Estimated by a model fitted to DFT

crystal & symmetry & system & method & result \\
\hline
ZnS & F-43m & +1 state of W on interstitial sites, zinc-blende & ML-predicted r2SCAN & migration enthalpy 1.04 eV \\
garnet Y3Al5O12 & - & Sn_int(+2) & surrogate HSE06 & migration barrier 1.17 eV \\
GeO2 & P42/mnm & Pt migration by the interstitial mechanism, rutile, charge 0 & ML-r2SCAN & migration enthalpy 0.81 eV \\
YOF & R-3m & interstitial Na atoms, q = +1, rhombohedral & ML-r2SCAN & activation energy for migration 1.91 eV \\
zinc-blende GaAs & - & F_As–V_As pair carrying total charge -1 & ML-estimated HSE06 & migration barrier 2.7 eV \\
NiSi & Pnma & Co migration by the vacancy mechanism, orthorhombic, on Si's site, paired with a vacancy of Si & estimated r2SCAN & activation energy for migration 1.77 eV \\
WSe2 & P63/mmc & interstitial Be, q = +2, bulk 2H & ML-estimated HSE06 & migration enthalpy 0.84 eV \\
MgO & Fm-3m & P migration by the interstitial mechanism, rock-salt, charge +1 & ML-estimated HSE06 & hopping barrier for long-range diffusion 1.63 eV \\
Ga2O3 & - & Ni_i in the 0 charge state, β-phase & ML-r2SCAN & migration barrier 0.33 eV \\
SnO2 & P42/mnm & diffusing Ge interstitials in the +2 charge state, rutile & estimated r2SCAN & long-range migration barrier 0.97 eV \\
WC-type TaN & - & C on the Ta site paired with a Ta vacancy & estimated r2SCAN & migration enthalpy 3.76 eV \\
CdTe & F-43m & migration of interstitial Sb, zinc-blende, charge +1 & ML-predicted r2SCAN & activation energy for migration 0.62 eV \\
ZnO & P63mc & interstitial S diffusion, wurtzite, charge -2 & ML-estimated r2SCAN & migration barrier 1.07 eV \\
silicon & - & interstitial Ni carrying total charge +1 & ML-estimated r2SCAN & migration enthalpy 0.18 eV \\
bixbyite In2O3 & - & W on In moving with a neighbouring V_In with charge 0 & ML-estimated r2SCAN & diffusion barrier 3.09 eV \\
Si2N2O & - & +2 state of Pd on interstitial sites, orthorhombic & surrogate r2SCAN & diffusion barrier 0.54 eV \\